Rough figures, taken from calculations and perturbed at random

bixbyite In2O3, N replacing an O atom next to interstitial F / approximate HSE06 (remark: N_O–F_i(+3) can rearrange into a lower defect; N_O–F_i(+3) is lower with its parts further apart; N_O–F_i(+1) can rearrange into a lower defect; the host may rearrange around N_O–F_i(+1); N_O–F_i can rearrange into a lower defect) / position of the +3/+1 level above the VBM 0.79 eV
β-Ga2O3, substitutional N on the O site and Li substituting for Ga on neighbouring sites / approximate HSE06 / transition level for +3/+2 relative to the VBM 1.92 eV
zinc-blende GaAs, single Sn atom replacing Ga directly beside As substituting for Ga / approximate HSE06 / +2/+1 level, VBM-referenced 0.43 eV
hafnon (HfSiO4), nitrogen on the oxygen site paired with yttrium replacing a hafnium atom / approximate HSE06 / (0/-1) level measured from the valence band maximum 2.57 eV
silicon, Zn on Si's site / approximate HSE06 / transition level above valence band (-1/-2) 0.65 eV
rhombohedral LaAlO3 [R-3c], Hf in place of one Al atom next to a vacant La site / approximate HSE06 (remark: the host may rearrange around Hf_Al–v_La(+2); a lower state of Hf_Al–v_La(+2) may be missing; the host may rearrange around Hf_Al–v_La(0)) / ε(+2/0) referenced to the valence band edge 0.54 eV
crystalline InGaZnO4, with Ga and Zn ordered in rows, nitrogen at an oxygen site / approximate HSE06 / 0/-1 level, VBM-referenced 2.43 eV
wurtzite GaN, C at a Ga site paired with Fe on the Ga site / approximate HSE06 / transition level above valence band (+2/+1) 0.52 eV
α-Al2O3, 1NN complex of C at a site normally held by O with Y on the Al sublattice / approximate HSE06 / position of the +1/0 level above the VBM 2.74 eV
zinc-blende ZnS, complex of an Ag_Zn substitution and a missing Zn atom / approximate HSE06 (remark: Ag_Zn–v_Zn can rearrange into a lower defect) / transition level above valence band (-1/-2) 1.66 eV
rutile SnO2 [P42/mnm], Ga replacing a Sn atom next to Nb on the Sn site / approximate HSE06 / energy of the +1/0 transition above the valence band top 0.32 eV
α-quartz SiO2, S at an O site beside N in place of one O atom / approximate HSE06 / ε(0/-1) referenced to the valence band edge 4.19 eV